Machine-learning estimates, not calculations

When the (Si_O–Na_i) defect complex in InGaZnO4 (indium gallium zinc oxide) (P2/m, no. 10) (alloy in an ordered configuration) is calculated with ML-predicted HSE06 hybrid DFT, the binding energy (positive if they attract) (Si_O(0) + Na_i(+1) → Si_O–Na_i(+1)) is 0.36 eV.

When the (Cl_O–Fe_Al) defect complex in α-Al2O3 (R-3c, no. 167) is calculated with ML-estimated HSE06 hybrid DFT, the binding energy (positive if they attract) (Cl_O(+1) + Fe_Al(0) → Cl_O–Fe_Al(+1)) is 0.38 eV.

When tin hopping between interstitial positions in In2O3 (indium oxide) (Ia-3, no. 206) (bixbyite, q=+2) is calculated with ML-estimated HSE06 hybrid DFT, the migration barrier is 1.33 eV.

When the (Sr_Hf–Ni_i) defect complex in monoclinic HfO2 (P21/c, no. 14) is calculated with surrogate HSE06 hybrid DFT, the binding energy (positive if they attract) (Sr_Hf(-2) + Ni_i(0) → Sr_Hf–Ni_i(-2)) is 0.45 eV.

When the (Se_O–Cu_i) defect complex in sinoite (Si2N2O) is calculated with ML-estimated HSE06 hybrid DFT, the binding energy (positive if they attract) (Fermi level at the valence band's top) is -0.78 eV.

When the (Re_Si–Na_i) defect complex in hafnon (HfSiO4) is calculated with ML-HSE06 hybrid DFT, the binding energy (positive if they attract) (between neutral defects) is 2.24 eV.

We ran surrogate HSE06 hybrid DFT on an oxygen vacancy defect complexed with the vanadium interstitial in alpha-SnO (remark: shallow levels aren't counted) and found that its transition level above valence band (+2/+1) is 0.54 eV.

We ran ML-HSE06 hybrid DFT on the (Bi_C–Ga_Si) defect complex in 4H-SiC (P63mc, no. 186) and found that its binding energy (positive if they attract) (Bi_C(+2) + Ga_Si(-1) → Bi_C–Ga_Si(+1)) is 1.42 eV.

We ran ML-predicted HSE06 hybrid DFT on the (C_i–Cr_i) defect complex in beta-Si3N4 and found that its binding energy (positive if they attract) (between neutral defects) is 2.81 eV.

We ran surrogate HSE06 hybrid DFT on In on Ga's site next to interstitial vanadium (V, which isn't a vacancy) in wurtzite GaN (P63mc) (remark: shallow levels aren't counted) and found that its transition level above valence band (+3/+2) is 1.23 eV.

We ran estimated r2SCAN meta-GGA on Mg migration by the interstitial mechanism in AlN (P63mc) (wurtzite, charge 0) and found that its migration barrier is 1.21 eV.

When silicon hopping between interstitial positions in GaP (gallium phosphide) (F-43m, no. 216) (zinc-blende, q=-2) is calculated with ML-estimated r2SCAN meta-GGA, the migration barrier is 0.97 eV.

When the (Na_Ga–P_As) defect complex in zincblende GaAs is calculated with ML-estimated HSE06 hybrid DFT (remark: shallow levels aren't counted), the transition level above valence band (0/-1) is 0.22 eV.

We ran surrogate r2SCAN meta-GGA on bromine hopping between interstitial positions in SnO2 (tin oxide) (P42/mnm, no. 136) (rutile, q=+1) and found that its migration barrier is 0.49 eV.

We ran ML-estimated HSE06 hybrid DFT on the (C_O–S_O) defect complex in wurtzite ZnO (remark: shallow levels aren't counted) and found that its transition level below conduction band (0/-1) is 0.3 eV.

When the (Na_Ti–P_Ti) defect complex in antiferrodistortive SrTiO3 is calculated with estimated HSE06 hybrid DFT, the binding energy (positive if they attract) (between neutral defects) is 3.5 eV.